Crystal, Symmetry, System, Method, Remark, Result
SrScInSi, F-43m, -, ML-r²SCAN, -, plasma frequency 4.4 eV
BaSrZn2O2Se2, P3m1, Hf on Sr's site, ML-DD-RSH-CAM, further charges may be stable, (0/+) thermodynamic transition level above the valence band edge 3.8 eV
melt-quenched amorphous (Y2O3)0.307(ZrO2)0.562(TeO2)0.131, -, -, ML-r2SCAN+rVV10, a learned potential made the glass, elastic modulus (E) 115 GPa
In3LaSe6, No. 146, -, ML-r²SCAN, -, total (electronic + ionic) dielectric constant 23
SnGe6Te8, No. 148, "neutral tellurium monovacancy, tellurium chemical potential at its upper limit", ML-r2SCAN+rVV10, -, ΔE_f 1.1 eV
NaAl4Ga4Ag7O16, P-1, -, ML-r²SCAN, -, estimated band gap E_g 1.5 eV
Mo, No. 229, Ru in dilute solid solution, ML-r²SCAN, -, heat of solution with respect to the pure elemental solute 0.6 eV
Th(CO3)(OH)2, No. 4, "hydrogen-on-carbon antisite, at the chemical potential limit most favorable to the defect", ML-r2SCAN with HSE06 band edges, further charges may be stable, formation energy for E_F in the middle of the band gap 1.0 eV
LiLaO2(010) [Pmmm] contacted by hexagonal Ru(0001), -, -, ML-r2SCAN+rVV10 with HSE06 band edges, this method failed a lab check, n-SBH 1.7 eV
(001) MgB2C2 surface, No. 57, -, ML-RPBE, -, RPBE adsorption energy of NH2 -0.6 eV
(001) ZnBi2O4 surface, No. 70, -, ML-r²SCAN, -, VBM depth below vacuum 5.2 eV
(102) Ga6MnLa surface, No. 123, -, ML-GGA-PBEsol, -, E_surf 1.0 J/m²
Cu2Ca3SrB4O12, No. 13, T/K = 300, ML-r²SCAN, -, k_L (no isotope scattering) 1.7 W/(m·K)
Ru5VW4, P4/mmm, -, ML-r²SCAN, -, plasma frequency 6.0 eV
In0.6875Ga0.3125As/In0.25Al0.75As0.4375Sb0.5625 on InP(001), -, -, ML-HSE06 + SOC, this method failed a lab check, valence band step from In0.25Al0.75As0.4375Sb0.5625 to In0.6875Ga0.3125As -0.2 eV
Cs2ScFeTe2S2, C2/c, -, ML-r2SCAN+rVV10, -, m_e* 7 m_e
bilayer ScAgP2S6, -, -, ML-r2SCAN+rVV10, this method failed a lab check, work of separation W_sep 0.24 J/m²
Nb2BaO4, No. 60, -, ML-r²SCAN, without LO-TO splitting, ω_max(Γ) 708 cm^-1
Ca6Se5S, No. 12, fluorine at the sulfur position, ML-HSE, further charges may be stable, (0/+) thermodynamic transition level above the valence band edge 3.0 eV
Ag3Fe2Zn2NaF12, No. 14, -, ML-HSE, -, electronic part of the relative permittivity (ε_el) 2.6
crystalline MoN/a-SiO2, -, -, ML-r²SCAN, a learned potential made the glass; this method failed a lab check, "effective gate work function φ_m,eff 4.0 eV"
CdCu2SiTe3S, No. 8, copper monovacancy, ML-r2SCAN with HSE06 band edges, further charges may be stable, (-/0) thermodynamic transition level above the valence band edge 0.0 eV
Zn2Sr, No. 2, -, ML-r²SCAN, -, bulk modulus B_0 38 GPa
1L-GaSe/TaC(100) interface, -, -, ML-r2SCAN+rVV10, -, energy per unit area to separate the interface into unrelaxed slabs 0.6 J/m²